Estimated by a model fitted to DFT

According to surrogate r²SCAN+rVV10, the scandium trialuminide (100) (Pm-3m)/cesium lead bromide (010) (Pnma) interface (remark: this method failed a lab check: work of separation) has a work of separation of 1 J/m².
According to surrogate r²SCAN+rVV10, the gold(110) (Fm-3m)/iron monoboride (001) (Pnma) interface has a work of separation of 2.8 J/m².
According to surrogate r²SCAN+rVV10, the Ta$_6$S(100) (C2/c)/germanium(111) (Fd-3m) interface (remark: this method failed a lab check: work of separation) has a work of separation of 2.7 J/m².
At the surrogate r²SCAN+rVV10 level, the aluminum phosphide (110) (F-43m)/yttrium oxide (110) (Ia-3) interface shows a work of separation of 2.1 J/m².
At the surrogate r²SCAN+rVV10 level, the LaRh(010) (Cmcm)/bismuth indate (010) (Pna2$_1$) interface (remark: this method failed a lab check: work of separation) shows a work of separation of 1.7 J/m².
According to surrogate r²SCAN+rVV10, magnesium(0001) bonded to ruthenium diboride (110) (remark: this method has passed no lab check, and failed one on pairs that react) has a work of separation of 2.6 J/m².
According to surrogate r²SCAN+rVV10, the RbLaSe$_2$(10-14) (R-3m)/Rb$_2$HgO$_2$(001) (I4/mmm) interface has a work of separation of 0.2 J/m².
At the surrogate r²SCAN+rVV10 level, the titanium trialuminide (101) (I4/mmm)/Mo$_3$Ge(110) (Pm-3n) interface shows a work of separation of 4.7 J/m².
At the surrogate r²SCAN+rVV10 level, the sodium nitrate (10-11) (R-3c)/hafnium oxide (100) (P4$_2$/nmc) interface shows a work of separation of 0.8 J/m².
At the surrogate r²SCAN+rVV10 level, the Nb$_2$B$_3$(010) (Cmcm)/tellurium trioxide (0001) (R-3c) interface (remark: this method failed a lab check: work of separation) shows a work of separation of 5.7 J/m².
At the surrogate r²SCAN+rVV10 level, lead(001) bonded to lanthanum aluminate (10−10) (remark: this method failed a lab check: a work of adhesion's change between two substrates) shows a work of separation of 0.5 J/m².
At the surrogate r²SCAN+rVV10 level, the Cu$_3$Al(100) (Pmmn)/Cu$_3$Au(111) (Pm-3m) interface shows a work of separation of 3.4 J/m².
According to surrogate r²SCAN+rVV10, the magnesium orthosilicate (101) (Pnma)/calcium stannate (01-12) (R-3) interface has a work of separation of 2.3 J/m².
According to surrogate r²SCAN+rVV10, Pm-3m LaSn3(111) on P21/c MoO2(100) has a work of separation of 1.1 J/m².
At the surrogate r²SCAN+rVV10 level, the Zr$_5$Te$_4$(110) (I4/m)/silicon nitride (10-10) (P6$_3$/m) interface (remark: this method failed a lab check: work of separation) shows a work of separation of 1.9 J/m².
According to surrogate r²SCAN+rVV10, Cu(111) on GaN(10−10) (wurtzite structure) (remark: this method failed its lab check) has a work of separation of 2 J/m².